monoclinic La$_{2}$Mg$_{3}$N$_{4}$ [C2/c] was studied in ML-r2SCAN, where its E$_{g}$ (r2SCAN, no SOC) equals 1.67 eV.
triclinic C$_{12}$H$_{12}$Cl$_{4}$P$_{2}$Pd [P$\bar{1}$] was studied in ML-r2SCAN, where its E$_{g}$ (r2SCAN, no SOC) equals 2.48 eV.
triclinic ordered Cs$_{3.5}$K$_{0.5}$Cd$_{2}$SnPd [P1] was studied in ML-r2SCAN, where its E$_{g}$ (r2SCAN, no SOC) equals 0.51 eV.
orthorhombic FrIn(CN$_{2}$)$_{2}$ [Pbcn] was studied in ML-r2SCAN, where its E$_{g}$ (r2SCAN, no SOC) equals 3.20 eV.
monoclinic Cr$_{3}$H$_{5}$N$_{13}$O$_{2}$ [C2/c] was studied in ML-r2SCAN, where its E$_{g}$ (r2SCAN, no SOC) equals 1.52 eV.
orthorhombic CsSiAgS$_{3}$ [Imm2] was studied in ML-r2SCAN, where its E$_{g}$ (r2SCAN, no SOC) equals 2.44 eV.
Within ML-r2SCAN, InWReO8 [P3m1] is found to have an E$_{g}$ (r2SCAN, no SOC) of 4.04 eV.
Within ML-r2SCAN, cubic Cs$_{2}$RbSbF$_{6}$ [Fm$\bar{3}$m] is found to have an E$_{g}$ (r2SCAN, no SOC) of 4.60 eV.
triclinic Pu$_{3}$Te$_{3}$SCl$_{12}$F [P$\bar{1}$] was studied in ML-r2SCAN, where its E$_{g}$ (r2SCAN, no SOC) equals 0.96 eV.
triclinic C$_{10}$H$_{9}$O$_{3}$N$_{2}$ [P$\bar{1}$] was studied in ML-r2SCAN, where its E$_{g}$ (r2SCAN, no SOC) equals 2.55 eV.
triclinic Li$_{4}$CdIn$_{4}$Se$_{5}$S$_{4}$ [P$\bar{1}$] was studied in ML-r2SCAN, where its E$_{g}$ (r2SCAN, no SOC) equals 2.06 eV.
Within ML-r2SCAN, monoclinic Lu$_{16}$Zr$_{15}$SnO$_{56}$ [Cm] is found to have an E$_{g}$ (r2SCAN, no SOC) of 4.43 eV.
Within ML-r2SCAN, cubic Cs$_{2}$KInF$_{6}$ [Fm$\bar{3}$m] is found to have an E$_{g}$ (r2SCAN, no SOC) of 6.67 eV.
Within ML-r2SCAN, monoclinic C$_{6}$H$_{15}$NO$_{8}$ [P2$_{1}$] is found to have an E$_{g}$ (r2SCAN, no SOC) of 4.82 eV.
Ca3Zn2Sb4S11 [R3] was studied in ML-r2SCAN, where its E$_{g}$ (r2SCAN, no SOC) equals 2.01 eV.
Within ML-r2SCAN, orthorhombic KNbB$_{2}$O$_{6}$ [Pna2$_{1}$] is found to have an E$_{g}$ (r2SCAN, no SOC) of 4.09 eV.
K3(HF)2(HSO4)(SO4) [C2] was studied in ML-r2SCAN, where its E$_{g}$ (r2SCAN, no SOC) equals 6.49 eV.
triclinic B$_{12}$H$_{10}$Cl$_{2}$MgN$_{4}$ [P$\bar{1}$] was studied in ML-r2SCAN, where its E$_{g}$ (r2SCAN, no SOC) equals 3.85 eV.
Within ML-r2SCAN, rhombohedral Cd$_{2}$BiNbO$_{6}$ [R3] is found to have an E$_{g}$ (r2SCAN, no SOC) of 2.82 eV.
RbReO2F4 [P-421m] was studied in ML-r2SCAN, where its E$_{g}$ (r2SCAN, no SOC) equals 3.86 eV.
orthorhombic Li$_{3}$GaP$_{2}$ [Ibam] was studied in ML-r2SCAN, where its E$_{g}$ (r2SCAN, no SOC) equals 0.98 eV.
Ba6In9As4P9 [Pma2] was studied in ML-r2SCAN, where its E$_{g}$ (r2SCAN, no SOC) equals 0.60 eV.
BaAl2Se4 [Pnma] was studied in ML-r2SCAN, where its E$_{g}$ (r2SCAN, no SOC) equals 2.85 eV.
tetragonal Al$_{2}$SnTe [I$\bar{4}$2d] was studied in ML-r2SCAN, where its E$_{g}$ (r2SCAN, no SOC) equals 1.26 eV.